Values estimated by a neural network for known or invented materials (not simulated directly):

Bi3Ga on amorphous HfO2 / ML-r2SCAN meta-GGA (remark: a learned potential made the glass; this method failed a lab check) / effective work function 4.2 eV
Ca3ScAlSi3O12 [Ia-3, #206], (111)-oriented surface / ML-r2SCAN meta-GGA / surface formation energy 1.4 J m⁻²
Cs6Zr3ScIn2O3 [Pm-3m, #221] / ML-DFT (PBEsol) / estimated Eg 0.0 eV
Ta2NbAlO9 [P-1, #2], (011)-oriented surface / ML-r2SCAN meta-GGA / ionisation energy 7.6 eV
Zr8SnOs3 [P4/mmm, #123] / ML-r2SCAN meta-GGA / ΔEf -0.4 eV per atom
Ge4As2Te7(0001) grown on PdBr2(0001) (R-3m) / ML-r²SCAN+rVV10 (remark: this method failed a lab check) / work of separation per unit area 0.3 J m⁻²
Zn2Si2As3P [C2] / ML-HSEsol / static dielectric constant 11
Ge/SiGe (Ge content 68.75%) interface, coherently strained to (001)-oriented Si0.9375Ge0.0625 / ML-HSE06 + SOC (remark: this method failed a lab check) / VBO (Ge relative to Si0.3125Ge0.6875) 0.3 eV
InGaAs (In content 37.5%)/GaAs interface, coherently strained to (001)-oriented AlP0.6875Sb0.3125 / ML-HSE06 + SOC (remark: this method failed a lab check) / VBO (In0.375Ga0.625As relative to GaAs) 0.1 eV
Li2Sr3Zn5 [Cmcm, #63], (010)-oriented surface / ML-RPBE / Ead of N using RPBE -0.6 eV
BiAsO4 [Cmc21, #36], (110)-oriented surface, from the bulk band edges / ML-r2SCAN meta-GGA / ionisation energy 7.0 eV
melt-quenched amorphous Sr24Si20.5O36.6N18.9 / an ML model of a learned potential / mass density (ρ) 3.8 g/cm³
Ba6PoO8 [Fm-3m, #225] / ML-HSE06, on the structure from r²SCAN+U / high-frequency dielectric constant 3.7
Li15W4O20 [C2, #5] / ML-r²SCAN+U / hole effective mass 9 m_e
C3PbO8 [C2/m, #12] / ML-r2SCAN meta-GGA / bulk elastic modulus 29 GPa
Ag2HfSe3 [C2/m, #12], (20-1)-oriented surface / ML-r²SCAN+rVV10 / surface formation energy 0.4 J m⁻²